Surrogate-model predictions

estimated r²SCAN+rVV10 predicts that cubic BaSnO3(100) on top of cubic MgRh2O4(100) has a separation work of 2.46 J/m2.

estimated r²SCAN+rVV10 gives pyrite-type PdSb2(100) on top of face-centered cubic Al(100) a separation work of 1.29 J/m2.

estimated r²SCAN+rVV10 gives tetragonal WSi2(110) on top of full-Heusler Co2MnAl(111) a separation work of 4.36 J/m2.

estimated r²SCAN+rVV10 gives pyrite-type PdSb2(100) on top of cubic BaSnO3(100) (remark: this method failed a lab check: work of separation) a separation work of 0.9 J/m2.

estimated r²SCAN+rVV10 predicts that tetragonal TaMoN(001) on top of cubic RhSi(100) has a separation work of 1.82 J/m2.

estimated r²SCAN+rVV10 gives hexagonal Ru(10-10) on top of cubic BeSe(110) (remark: this method failed a lab check: work of separation) a separation work of 1.77 J/m2.

estimated r²SCAN+rVV10 gives hexagonal MgB2(10-11) on top of tetragonal MoSi2(101) a separation work of 3.97 J/m2.

estimated r²SCAN+rVV10 gives Pnma BiCuS2(001) on P63mc GaN(10-10) a separation work of 0.81 J/m2.

estimated r²SCAN+rVV10 predicts that hexagonal LiPd(10-11) on top of hexagonal PdTe(0001) has a separation work of 2.29 J/m2.

estimated r²SCAN+rVV10 gives R-3c LaCuO3(01-12) on I4/mmm ZrH2(101) a separation work of 6.18 J/m2.

estimated r²SCAN+rVV10 predicts that cubic Ag2O(100) on top of monoclinic Sc2Si2O7(010) has a separation work of 1.62 J/m2.

estimated r²SCAN+rVV10 predicts that hexagonal Hf(10-11) on top of hexagonal NiAs(10-11) has a separation work of 4.02 J/m2.